# Predictions of a model fitted to DFT for known or invented materials (not first-principles results)

* ZrF2 (zirconium(II) fluoride) in P6_3/mmc: ML-r²SCAN+rVV10 shear modulus 40 GPa
* amorphous Ni70W15Al7B8 alloy: ML-r2SCAN meta-GGA (remark: a learned potential made the glass; the modulus is about 15% above a fully relaxed glass's) Young's modulus 145 GPa
* Ag2In3Mn3Pd4Zr22 in P4mm: ML-r2SCAN meta-GGA bulk modulus 108 GPa
* AlSSeTl in Cc, point defect Tb_Tl: ML-r²SCAN with HSE06 band edges (remark: further charges may be stable; 4f levels left out) transition level above valence band (+1/0) 2.2 eV
* InP/In0.875Al0.125As on Al0.875Ga0.125Sb(001): ML-HSE06+SOC (remark: this method failed a lab check) hole barrier from the first layer into the second -0.2 eV
* amorphous Si46B42Ge12 oxide: ML-r2SCAN meta-GGA (remark: a learned potential made the glass) static dielectric constant 3.8
* Zr5Pb3 in contact with CdSe (10-10): ML-r2SCAN meta-GGA interface energy -0.6 J/m²
* Au4Bi5Ga in C2/m: ML-r²SCAN+rVV10 bulk modulus 68 GPa
* Cd2MgSe5Zn2 in I-4m2: ML-r2SCAN meta-GGA mean lattice thermal conductivity with one isotope of each element at 300 K by the Boltzmann equation in r2SCAN 6 W/(m K)
* Sc3Ti2Ag4Se11 in P21/m: ML-r²SCAN+rVV10 shear modulus 19 GPa
* F-43m BeTe(110) on P-31m InSiTe3(0001): ML-r²SCAN+rVV10 (remark: this method failed a lab check) work of separation 0.2 J/m²
* BCoNi2 in Cmcm, (0 0 1) facet: ML-RPBE adsorption energy of H by RPBE -0.5 eV
* BFMgO2 in Pbca: ML-r2SCAN meta-GGA hole mass 7 m_e
* amorphous La64Sb36 oxynitride with 33% N: ML-r2SCAN meta-GGA (remark: a learned potential made the glass) formation energy -2.2 eV/atom
* crystalline Ta3AlC4/Al2O3: ML-r2SCAN meta-GGA (remark: a learned potential made the glass; this method failed a lab check) effective work function 3.8 eV
* Al4Pd3RhSr2 in P-4m2: ML-r2SCAN meta-GGA bulk modulus 87 GPa
* a-(SiO2)0.744(Al2O3)0.163(MgO)0.093: ML-r2SCAN meta-GGA (remark: a learned potential made the glass) formation energy -3.0 eV/atom
* Zn0.25Cd0.5625Mg0.1875Se/In0.0625Al0.9375As0.5625Sb0.4375 on InP(110): ML-HSE06+SOC (remark: this method failed a lab check) electron barrier from the first layer into the second 0.8 eV
* Pb3Ag/SiO2: ML-r2SCAN meta-GGA (remark: a learned potential made the glass; this method failed a lab check) effective work function 3.9 eV
* HfRh2Sc in Fm-3m: ML-r2SCAN meta-GGA resistivity at 300 K 15 μΩ cm
* K0.5Na0.5NbO3/KTa0.25Nb0.75O3 on BiIn0.75Lu0.25O3(001): an ML model of a dielectric-dependent hybrid+SOC (remark: this method failed a lab check) hole barrier from the first layer into the second 0.1 eV
* Si in I41/amd, dilute P solute: ML-r2SCAN meta-GGA heat of solution from its element 0.0 eV
* GeK4P4S12 in Pbcn: ML-r²SCAN+rVV10 hole mass 4 m_e
* Al3LaTe6 in P2_1/m: ML-r2SCAN meta-GGA mean lattice thermal conductivity with one isotope of each element at 300 K by the Boltzmann equation in r2SCAN 1.0 W/(m K)